Surrogate-model predictions for materials that may not exist

formula & symmetry & theory & predicted band gap [eV] \\
\hline
rhombohedral RhCuTe$_{6}$ & #148 & ML-HSE & 0.0 \\
monoclinic Cs$_{2}$NbMn(CN)$_{6}$ & #5 & ML-HSE & 2.0 \\
zinc metaborate & Pmn2$_1$ & ML-HSE & 6.4 \\
tetragonal Rb$_{2}$RuBr$_{2}$Cl$_{4}$ & #139 & ML-G0W0 with spin-orbit coupling & 2.1 \\
orthorhombic KAl$_{2}$(PO$_{4}$)$_{2}$F·4H$_{2}$O & #32 & ML-HSE & 7.2 \\
LiNbTeO6 & Ima2 & ML-HSE & 4.2 \\
Sr6Ca6In3Bi3O23 & R3 & ML-HSE & 1.9 \\
tetragonal FrCa$_{3}$Ta$_{6}$AlO$_{20}$ & #123 & ML-HSE & 3.6 \\
Cs3NaHg4Se2S4 & P-1 & ML-HSE & 2.5 \\
monoclinic Cs$_{3}$CuO$_{3}$ & #14 & ML-HSE & 2.6 \\
trigonal LaCdAsSe & #164 & ML-G0W0 with spin-orbit coupling & 1.6 \\
tetragonal Sr$_{2}$In$_{7}$Pt & #115 & ML-HSE & 0.0 \\